Output of a DFT surrogate (not simulated directly)

When Ba4Sr3CaAg8P8 (Pmn21) is calculated with ML-r2SCAN+rVV10, the highest zone-center longitudinal optical phonon frequency is 306 cm^-1.